Estimates, from a fitted model

For each compound: ML-estimated elastic constant C44 [GPa]; ML-estimated bulk modulus K [GPa]; ML-estimated θ_D [K]
SrNi3Ge2: 35.9 90 298
Ni3As: 60 177 327
Ta0.48W0.52: 94 252 300
La1.93Ca0.07CuS4: 35.2 72 293
Gd2MgRh2: 29.3 81 215
Tm6Cd5SiGe6: 54 83 279
MnHg3: 25.3 53 127
MnGaTeO6 [#163]: 68 164 507
Sm2Pt2O7: 92 209 414
Ca2AsCl5F8: 8.8 20.2 223
Cs2CuCl2.81I1.19: 3.23 14.4 120
FeO3: 7.8 15.6 261
Hf0.7Y0.3O1.909: 90 174 466
NbMnTa: 71 223 328
CdNi3: 64 143 315
EuTi0.89Nb0.11O3: 104 180 518
Te0.6Ge0.4: 11.0 23.8 149
Te0.98Se0.02: 29.4 19.5 152
Ni0.92Fe0.08F2: 46.4 113 456
PN [#225]: 72 121 674
Zr(TeO4)2 [#198]: 54 96 410
Mo3Pb7: 27.1 64 150
MgBrF: 16.8 39.6 312
Mg0.75Ba0.25Se: 23.4 45.1 256